Machine-learning estimates, not calculations

According to ML-predicted r2SCAN+rVV10, Im-3m K(100) on Cmc21 K2Se3(010) (remark: this method failed a lab check: work of separation) has an ideal work of separation (W_sep) of 1.36 J/m^2.